Formula  Symmetry  Method  Plasma frequency [eV]
Bi3 S2 Se1  P-3m1  ML-r²SCAN  0.59